Estimates, from a fitted model

ML-estimated lattice parameter c [ångströms]
CaGeSm (P6/mmm) 6.84
CaLaFeCuO5 (P4/mmm) 8.71
BaCu4GeP4O17 (P4212) 9.58
Y3GaCoSe7 (P6_3) 6.09
CoGe2O6 (P4_2/mnm) 6.03
Eu5Al5Pb (P-6m2) 8.00
Mn3Zr2Rh5 (P4/mbm) 5.35
LaCuPS (P4/nmm) 9.78